A fitted model's guesses for possibly hypothetical materials:

Formula & Method & Remark & Result \\
\hline
CaTiO$_3$/CaHf$_{0.5}$Ti$_{0.5}$O$_3$, (001) orientation, at the in-plane lattice constant of NdScO$_3$ & an ML model of a dielectric-dependent hybrid with spin–orbit coupling & this method failed a lab check & barrier height for electrons going from CaTiO$_3$ to CaHf$_{0.5}$Ti$_{0.5}$O$_3$ 0.70 eV \\
β-Al$_{0.75}$In$_{0.5}$Ga$_{0.75}$O$_3$/β-AlIn$_{0.25}$Ga$_{0.75}$O$_3$, ($\bar{2}$01) orientation, at the in-plane lattice constant of β-Al$_{0.5}$Ga$_{1.5}$O$_3$ & an ML model of a dielectric-dependent hybrid with spin–orbit coupling & this method failed a lab check & barrier height for electrons going from β-Al$_{0.75}$In$_{0.5}$Ga$_{0.75}$O$_3$ to β-AlIn$_{0.25}$Ga$_{0.75}$O$_3$ 0.47 eV \\